compound  symmetry  theory  ab-plane hole mass [m0]
BaNi₂O₇Sn₂  I4/mmm, No. 139  ML-r2SCAN+U  1.89
BeMnSSe  R3m, No. 160  ML-DFT (r2SCAN)  0.82